# Neural-network predictions for real and hypothetical materials (not calculations)

Compound	Symmetry	Case	Functional	Remark	Result
HfSi₂O₆	C2/c	for T = 300 K	ML-r2SCAN	-	four phonon percent of heat carrying phonons scattering 11.3
KBaTaO4	I4mm	-	ML-r2SCAN	-	predicted gap slope with log volume 0.34 eV
ScTiNbO₆	P3	-	ML-r2SCAN+U	-	Young's modulus 215 GPa
BaPd₂SnS₄	C2	-	ML-r2SCAN shifted to the HSE06 gap	-	predicted onset above band gap 0.301 eV
Ti₆NbSn	Amm2	-	ML-r2SCAN	-	rms Fermi velocity 1.65 ×10⁵ m/s
BaSr3Te4	P4/mmm	at 300 K	ML-r2SCAN+rVV10	-	frequency below which heat is carried (90%) 89 cm-1
NiSnO₃	P2₁/m	-	ML-r2SCAN	-	Debye temperature of the mean phonon frequency 697 K
CuInS2	I-42d	interstitial S, in the growth that favours it most	ML-r2SCAN with HSE06 band edges	further charges may be stable	formation energy with Fermi level at valence band top (charge +2) 2.04 eV